These calculated values have been blurred a little, so none is exact

[approximate DFT-HSE06] HZO [Pc], W–vacancy complex (WHf–VO), ordered alloy: complex binding energy (isolated defects minus complex) for Fermi level at the host's own trapped hole's level = 0.05 eV
[approximate DFT-HSE06] silicon, Bi–Ni complex (Bi_Si–Ni_i): complex binding energy (isolated defects minus complex) for neutral pair from neutral constituents = 0.1 eV
[approximate DFT-HSE06] indium phosphide, C–vacancy complex (CP–VIn) (remark: C_P–v_In can rearrange into a lower defect; v_In can rearrange into a lower defect): complex binding energy (isolated defects minus complex) for (C_P–V_In)′′′ from C_P′ + V_In′′ = -0.64 eV
[approximate DFT-r2SCAN] CaF2 [Fm-3m], Mg migration by the interstitial mechanism, fluorite-type, charge +2: migration energy (Em) for three-dimensional transport = 1.92 eV
[approximate DFT-HSE06] 4H-silicon carbide, Ga–C complex (Ga_Si–C_i): complex binding energy (isolated defects minus complex) for (Ga_Si–C_i)^× from Ga_Si′ + C_i^• = 1.11 eV
[approximate DFT-r2SCAN] orthorhombic disilicon dinitride oxide [Cmc21], C_i migration, q = 0 (remark: At the highest saddle the closed shell isn't the lowest electronic state): migration energy (Em) for three-dimensional transport = 3.76 eV
[approximate DFT-HSE06] cubic yttrium oxide [Ia-3], Ca–Si complex (CaY–SiY): (0/−2) defect level above the top of the valence band = 5.09 eV
[approximate DFT-r2SCAN] zinc selenide, La_i migration, q = +3: migration energy (Em) for three-dimensional transport = 0.65 eV